Machine-learning estimates, not calculations

At the surrogate HSE level, F migration by the vacancy mechanism in SrTiO3 [I4/mcm] (tetragonal, on O's site, paired with a vacancy of O, charge +3) shows a migration barrier of 0.58 eV. At the surrogate HSE level, Fe migration by the interstitial mechanism in SnO2 [P42/mnm] (rutile, charge +4) shows a migration barrier of 1.12 eV. At the ML-HSE level, diffusion of interstitial Hf in germanium [Fd-3m] (diamond-cubic, q = +2) shows a migration barrier of 1.51 eV. At the ML-predicted HSE level, diffusion of interstitial B in gallium monophosphide [F-43m] (zinc-blende, q = +3) shows a migration barrier of 1.26 eV.